Machine-learning estimates, not calculations

ML-predicted DFT (r2SCAN) run on hexagonal BN, migration of the yttrium interstitial, q = +1 finished: migration barrier = 0.34 eV
ML-hybrid DFT (HSE06) run on monoclinic ZrO2, pair made of titanium at the zirconium position and niobium at the zirconium position (remark: shallow levels aren't counted) finished: (+2/+1) CTL above the VBM = 0.23 eV
ML-predicted hybrid DFT (HSE06) run on cubic GaSb, pair made of a nitrogen interstitial and carbon at the antimony position finished: complex binding energy ((C_Sb–N_i)^{0} from C_Sb^{-1} + N_i^{+1}, positive means attraction) = 1.07 eV
surrogate hybrid DFT (HSE06) run on MgO (Fm-3m), Mn on Mg's site next to Y on Mg's site (remark: shallow levels aren't counted) finished: (+3/+2) CTL above the VBM = 1.07 eV